Compound; Method; Valence-band offset (ThNiSn minus ThO₂) [eV]
F-43m ThNiSn(100) on Fm-3m ThO2(111); ML-r²SCAN+rVV10 with HSE06 band edges; 3.78